amorphous Al0.48Si0.42La0.1O0.87N0.56 by ML-r²SCAN (remark: a learned potential made the glass) => estimated gap with tail states 3.14 eV
amorphous Si46Se35S19 by ML-r²SCAN+D3 (remark: a learned potential made the glass) => estimated gap without tail states 2.13 eV
amorphous Sb13As8Te79 by ML-HSE (remark: a learned potential made the glass) => estimated gap without tail states 1.10 eV
amorphous Se44Ge26Bi20Si10 by ML-HSE (remark: a learned potential made the glass) => estimated gap without tail states 1.73 eV
amorphous SiO2-MgO-Ta2O5-Al2O3 (27.1 mol% MgO, 13.5 mol% Ta2O5 and 4.1 mol% Al2O3, balance SiO2) by ML-HSE (remark: a learned potential made the glass) => estimated gap with tail states 5.12 eV
amorphous Ta2O5-doped SiO2 (5.3 mol% Ta2O5) by ML-HSE (remark: a learned potential made the glass) => estimated gap with tail states 5.88 eV
amorphous TiO2-Al2O3-SiO2 (20.5 mol% Al2O3 and 18.1 mol% SiO2, balance TiO2) by ML-HSE (remark: a learned potential made the glass) => estimated gap with tail states 4.16 eV
amorphous Se66Te26Ga8 by ML-HSE (remark: a learned potential made the glass) => estimated gap without tail states 1.55 eV
amorphous Ge41Se38Si11Te10 by ML-r²SCAN+D3 (remark: a learned potential made the glass) => estimated gap without tail states 1.37 eV
amorphous As62Si19Te19 by ML-r²SCAN+D3 (remark: a learned potential made the glass) => estimated gap without tail states 1.31 eV
amorphous Si62Ta27Mg7Ti4 oxide by ML-HSE (remark: a learned potential made the glass) => estimated gap with tail states 4.83 eV
amorphous Si38Sr29Mg26Al7 oxide by ML-HSE (remark: a learned potential made the glass) => estimated gap with tail states 5.25 eV
amorphous As0.4Te0.1S0.5 by ML-HSE (remark: a learned potential made the glass) => estimated gap without tail states 2.27 eV
amorphous Mg45Si45Ti10 oxynitride with 30% N by ML-HSE (remark: a learned potential made the glass) => estimated gap with tail states 3.56 eV
amorphous S83Sb11Ga6 by ML-HSE (remark: a learned potential made the glass) => estimated gap without tail states 2.21 eV
amorphous Se32Ge25Sb16As15S12 by ML-HSE (remark: a learned potential made the glass) => estimated gap without tail states 1.74 eV
amorphous Ta2O5/Sc2O3-doped SiO2 (12.6 mol% Ta2O5 and 2.3 mol% Sc2O3) by ML-HSE (remark: a learned potential made the glass) => estimated gap with tail states 5.28 eV
amorphous Si53Ta47 oxynitride with 29% N by ML-r²SCAN (remark: a learned potential made the glass) => estimated gap with tail states 2.50 eV
amorphous Te64Ge25As11 by ML-r²SCAN+D3 (remark: a learned potential made the glass) => estimated gap without tail states 0.95 eV
amorphous Te87Ge7Ga6 by ML-HSE (remark: a learned potential made the glass) => estimated gap without tail states 1.18 eV
amorphous Si50Y36Al14 oxide by ML-r²SCAN (remark: a learned potential made the glass) => estimated gap with tail states 4.66 eV
amorphous Y2O3/Ta2O5-doped Al2O3 (12 mol% Y2O3 and 9 mol% Ta2O5) by ML-HSE (remark: a learned potential made the glass) => estimated gap with tail states 5.24 eV
amorphous Se38Ge18As17Te17Mg10 by ML-HSE (remark: a learned potential made the glass) => estimated gap without tail states 1.95 eV
amorphous Si0.58Mg0.42O1.35N0.15 by ML-HSE (remark: a learned potential made the glass) => estimated gap with tail states 4.68 eV